According to ML-r2SCAN+U and HSE06, CoF6LiRh (space group Cm) has a longitudinal e_max of 0.1 C m⁻².
According to ML-r2SCAN, BaBiMgO6Sb (space group R3) has a longitudinal e_max of 1.5 C m⁻².
According to ML-r2SCAN, SrGeOSe2 (space group P212121) has a longitudinal e_max of 0.1 C m⁻².
According to ML-r2SCAN, CdCu2GeS2Te2 (space group C2) has a longitudinal e_max of 0.1 C m⁻².